Estimated by a model fitted to DFT

| formula | functional | ideal work of separation [J/m²] |
|---|---|---|
| Pnma SrNbO3(010) on Pnma Cr3C2(100) | ML-estimated r2SCAN+rVV10 | 3.18 |
| CsCl-type NdZn (110) with a cubic Pd16S7 (110) overlayer | ML-estimated r2SCAN+rVV10 | 3.15 |